Machine-learning estimates, not calculations

compound & symmetry & case & method & migration barrier [eV] \\
\hline
cuprite Cu$_{2}$O & - & Si hopping between interstitial positions, net charge +4 & ML-estimated r2SCAN & 1.19 \\
SiC & F-43m & Fe migration by the interstitial mechanism, 3C, charge +1 & ML-predicted HSE06 & 2.28 \\